Task: estimate the ML-r2SCAN, from the Fermi surface result for MgNi2O4 [I41/amd].
Answer: mean plasma frequency 1.59 eV